Machine-learning estimates, not calculations

Q: What does ML-r²SCAN+rVV10 give for Hf₃AlN(001) (Cmcm) grown on Ge(110) (Fd3̄m) (remark: this method failed a lab check: work of separation)?
A: The work of separation per unit area is 2.7 J/m².

Q: What does ML-r²SCAN+rVV10 give for CrB(010) (Cmcm) grown on Pt₂Si₃(0001) (P6₃/mmc)?
A: The work of separation per unit area is 4.12 J/m².

Q: What does ML-r²SCAN+rVV10 give for Pd₃Sn(100) (Pm3̄m) grown on YSb(100) (Fm3̄m)?
A: The work of separation per unit area is 2.6 J/m².

Q: What does ML-r²SCAN+rVV10 give for MgAg(100) (Pm3̄m) grown on PtSn₂(110) (Fm3̄m)?
A: The work of separation per unit area is 1.62 J/m².